Properties predicted by machine learning for materials that may not exist

When Tl2Sn2S3 [Pmm2] is calculated with ML-r2SCAN+SOC, the r2SCAN gap with the coupling is 0.47 eV.
When CoMgMn [No. 99] is calculated with ML-r2SCAN, the elastic constant (C44) is 72.4 GPa.
When AlBi2La [No. 123] is calculated with ML-r2SCAN+rVV10, the interband ε2 (3 eV) is 12.7.
When CoMgPt2 [No. 123] is calculated with ML-r2SCAN, the resistivity times mean free path along best axis is 10.8 ×10⁻¹⁶ Ω m².